Estimated by a model fitted to DFT

1. Pt3Si(10-1) (C2/m) on a TbMg(100) (Pm-3m) substrate: surrogate r²SCAN+rVV10 work of separation (WoS) 4.03 J/m²
2. FeB(001) (Pnma) on a BeSe(110) (F-43m) substrate: surrogate r²SCAN+rVV10 (remark: this method failed a lab check: work of separation) work of separation (WoS) 0.74 J/m²
3. Th2N2Te(101) (I4/mmm) on a KPrO2(0001) (R-3m) substrate: surrogate r²SCAN+rVV10 work of separation (WoS) 0.6 J/m²
4. YZn(100) (Pm-3m) on a CuGaS2(110) (I-42d) substrate: surrogate r²SCAN+rVV10 (remark: this method failed a lab check: work of separation) work of separation (WoS) 2.3 J/m²
5. PdCoO2(01-12) (R-3m) on a Ti3AlC(100) (Pm-3m) substrate: surrogate r²SCAN+rVV10 work of separation (WoS) 3.46 J/m²
6. SrCaGe(101) (Pnma) on an AgGaS2(110) (I-42d) substrate: surrogate r²SCAN+rVV10 work of separation (WoS) 1.47 J/m²
7. Sc5Si3(10-10) (P63/mcm) on a NaCl(110) (Fm-3m) substrate: surrogate r²SCAN+rVV10 (remark: this method failed a lab check: work of separation) work of separation (WoS) 0.8 J/m²
8. YCuS2(001) (Pnma) on a GeSe(100) (Pnma) substrate: surrogate r²SCAN+rVV10 work of separation (WoS) 0.42 J/m²
9. Fm-3m Cu(111) on R-3 YI3(0001): surrogate r²SCAN+rVV10 (remark: this method failed a lab check: work of separation) work of separation (WoS) 0.36 J/m²
10. Pb(001) on V2C(111) (ζ-Fe2N structure): surrogate r²SCAN+rVV10 (remark: this method has passed no lab check, and failed one on pairs that react) interfacial cleavage energy 1.97 J/m²
11. P-3m1 TiTe2(0001) on Fm-3m NbN(100): surrogate r²SCAN+rVV10 work of separation (WoS) 1.18 J/m²
12. LaRu2(100) (Fd-3m) on a HoTl(110) (Pm-3m) substrate: surrogate r²SCAN+rVV10 work of separation (WoS) 2.86 J/m²
13. Cr3Si(100) (Pm-3n) on a PbSe(110) (Fm-3m) substrate: surrogate r²SCAN+rVV10 (remark: this method failed a lab check: work of separation) work of separation (WoS) 1.89 J/m²
14. P-3m1 Co2AlSi2(0001) on P-3m1 Nd2O3(0001): surrogate r²SCAN+rVV10 (remark: this method failed a lab check: work of separation) work of separation (WoS) 1.73 J/m²
15. BaTe3(001) (P-421m) on a SrHfO3(010) (Pnma) substrate: surrogate r²SCAN+rVV10 work of separation (WoS) 0.41 J/m²
16. YSi2(103) (I41/amd) on a NbP(103) (I41md) substrate: surrogate r²SCAN+rVV10 work of separation (WoS) 2.01 J/m²